Estimated by a model fitted to DFT

With estimated r2SCAN+rVV10, we obtain for the cubic CoSi2(110)/rhombohedral ZnTiO3(10-14) interface (remark: this method failed a lab check: work of separation) a work of separation of 1.41 J/m².
Calculations on the cubic CoSi2(110)/tetragonal MgF2(110) interface with estimated r2SCAN+rVV10 (remark: this method failed a lab check: work of separation) yield a work of separation of 0.56 J/m².
With estimated r2SCAN+rVV10, we obtain for the hexagonal Zr(10-10)/tetragonal Nb5Si3(100) interface a work of separation of 3.96 J/m².
Calculations on the Os(0001)–LaInO3(100) interface with estimated r2SCAN+rVV10 (remark: this method failed a lab check: a work of adhesion's change between two substrates) yield a work of separation of 2.03 J/m².